Cu(111)/LiF(110) by ML-r2SCAN+rVV10 with HSE06 band edges → electron barrier 6.2 eV
hexagonal Ca3K5F12 (P-62m, no. 189) by ML-HSE06 → estimated band gap 0.0 eV
Pm-3m TmTl(111)/Pnma ZrPtGe(100) interface, coincidence cell 3 by ML-r2SCAN+rVV10 (remark: this method failed a lab check) → work of separation 3.4 J/m²
BeS (F-43m), (110) surface by ML-RPBE → adsorption energy of H by RPBE 1.8 eV
monoclinic Li3La2B3O9 (P2_1/c, no. 14) by ML-r2SCAN+rVV10 → estimated band gap 5.1 eV
tetragonal ZnHg2Si2O7 (P-42_1m, no. 113) by ML-r2SCAN → static permittivity 10
Pm-3m TmTl(100) contact on F-43m AlP(110) by ML-r2SCAN+rVV10 with HSE06 band edges (remark: this method failed a lab check; 4f levels left out) → electron barrier 0.5 eV
Fm-3m Al(110) contact on P-4m2 InGaAs2(001) [zincblende (100)] by ML-r2SCAN+rVV10 with HSE06 band edges (remark: this method failed a lab check) → electron barrier 0.1 eV